A fitted model's guesses for possibly hypothetical materials (not simulated directly)

TiMn2AsW4Se13 in Pmmm, orthorhombic | ML-hybrid DFT (HSE06) | estimated energy gap: 0.00 eV
Sc5Nb3InBi5 in C2/c, monoclinic | ML-hybrid DFT (HSE06) | estimated energy gap: 0.00 eV
C13H12F3As5 in P-1, triclinic | ML-hybrid DFT (HSE06) | estimated energy gap: 3.27 eV
Sr2SiF8 in P32, trigonal | ML-hybrid DFT (HSE06) | estimated energy gap: 9.33 eV
Sm12NbOsO24 in R-3, rhombohedral | ML-hybrid DFT (HSE06) (remark: 4f levels left out) | estimated energy gap: 1.79 eV
Ge2SSe in R-3m | ML-GW (G₀W₀@HSE06) | estimated energy gap: 0.44 eV
SrNi2SbP in Cm, monoclinic | ML-hybrid DFT (HSE06) | estimated energy gap: 0.00 eV
Tl2MnO3 in P-1, triclinic | ML-HSEsol | estimated energy gap: 1.88 eV
MnAl3Sb4 in P63mc | ML-hybrid DFT (HSE06) | estimated energy gap: 0.00 eV
InScO3 in R3c, rhombohedral | ML-G0W0 with spin-orbit coupling | estimated energy gap: 4.93 eV
MoAlCN in P63mc, hexagonal | ML-DD-RSH-CAM with spin-orbit coupling | estimated energy gap: 0.72 eV
Al6Hf5Se6 in P2, monoclinic | ML-hybrid DFT (HSE06) | estimated energy gap: 0.00 eV
MnCr2TeO8 in Cmmm | ML-hybrid DFT (HSE06) | estimated energy gap: 1.96 eV
PmLuS3 in Pnma, orthorhombic | ML-hybrid DFT (HSE06) (remark: 4f levels left out) | estimated energy gap: 2.23 eV
AgMnCr4Se8 in F-43m, cubic | ML-hybrid DFT (HSE06) | estimated energy gap: 0.00 eV
LiSc4O5(OH)3 in P4/mmm, tetragonal | ML-hybrid DFT (HSE06) | estimated energy gap: 5.11 eV